Approximate values from a learned model:

Calculations on triclinic SrNi₃O₄ (#1) with ML-r²SCAN shifted to the HSE06 gap yield a photon energy at which the direct absorption coefficient reaches 10 μm⁻¹ of 2.8 eV.
With ML-r²SCAN+rVV10 shifted to the HSE06 gap, we obtain for five-layer Aurivillius Sr₂Bi₄Ti₅O₁₈ (#41) a photon energy at which the direct absorption coefficient reaches 10 μm⁻¹ of 4.7 eV.
With ML-r²SCAN+rVV10 shifted to the HSE06 gap, we obtain for Li2MnBr6 (R-3) a photon energy at which the direct absorption coefficient reaches 10 μm⁻¹ of 1.8 eV.
With ML-r²SCAN shifted to the HSE06 gap, we obtain for tetragonal Y₂Zr₈O₁₉ (#115) a photon energy at which the direct absorption coefficient reaches 10 μm⁻¹ of 5.7 eV.
With ML-r²SCAN+U shifted to the HSE06 gap, we obtain for SrGdMnTaO6 (Pc) a photon energy at which the direct absorption coefficient reaches 10 μm⁻¹ of 4.8 eV.
With ML-r²SCAN shifted to the HSE06 gap, we obtain for Ra15Nb4As6O40 (Pmc21) a photon energy at which the direct absorption coefficient reaches 10 μm⁻¹ of 5.6 eV.
Calculations on tetragonal neodymium sulfide iodide (NdSI) (#129) with ML-r²SCAN+rVV10 shifted to the HSE06 gap yield a photon energy at which the direct absorption coefficient reaches 10 μm⁻¹ of 4.1 eV.
Calculations on monoclinic Bi₆MgO₇(PO₄)₂ (#5) with ML-r²SCAN shifted to the HSE06 gap yield a photon energy at which the direct absorption coefficient reaches 10 μm⁻¹ of 4.9 eV.
With ML-r²SCAN shifted to the HSE06 gap, we obtain for orthorhombic CsEr₂Li₃Te₅ (#63) a photon energy at which the direct absorption coefficient reaches 10 μm⁻¹ of 3.0 eV.
Calculations on orthorhombic Mn₃O₂F₅ (#71) with ML-r²SCAN+U shifted to the HSE06 gap yield a photon energy at which the direct absorption coefficient reaches 10 μm⁻¹ of 2.6 eV.
With ML-r²SCAN+rVV10 shifted to the HSE06 gap, we obtain for Ba7Ge9Te15S6 (C2/c) a photon energy at which the direct absorption coefficient reaches 10 μm⁻¹ of 2.3 eV.
Calculations on monoclinic Mn₄InGa₇O₁₆ (#4) with ML-r²SCAN+U shifted to the HSE06 gap yield a photon energy at which the direct absorption coefficient reaches 10 μm⁻¹ of 4.9 eV.
Calculations on triclinic C₁₀H₁₃Cl₂VO₄ (#2) with ML-r²SCAN+rVV10 shifted to the HSE06 gap yield a photon energy at which the direct absorption coefficient reaches 10 μm⁻¹ of 3.8 eV.
Calculations on orthorhombic Al₂HfO₅ (#63) with ML-r²SCAN shifted to the HSE06 gap yield a photon energy at which the direct absorption coefficient reaches 10 μm⁻¹ of 7.5 eV.
Calculations on monoclinic SbPaTe₄ (#10) with ML-r²SCAN+rVV10 shifted to the HSE06 gap yield a photon energy at which the direct absorption coefficient reaches 10 μm⁻¹ of 1.8 eV.
With ML-r²SCAN+rVV10 shifted to the HSE06 gap, we obtain for PaInTe2S2 (R3m) a photon energy at which the direct absorption coefficient reaches 10 μm⁻¹ of 1.8 eV.